| compound | symmetry | system | theory | remark | result |
|---|---|---|---|---|---|
| tetragonal Ba<sub>4</sub>Sr<sub>4</sub>Ca<sub>5</sub> | #87 | neutral Ca vacancy, Ca-rich | ML-DFT-r2SCAN | - | defect formation energy 0.63 eV |
| orthorhombic SrO | #31 | Sr-site La | an ML model of the study of a defect (r2SCAN+rVV10, against HSE06's band edges) | further charges may be stable | defect formation energy (DFE) with E<sub>F</sub> at the center of the band gap, under defect-favoring growth conditions -1.37 eV |